compound; space group; method; predicted band gap [eV]
Mn₂ScInO₆; R3, No. 146; ML-r2SCAN; 0.47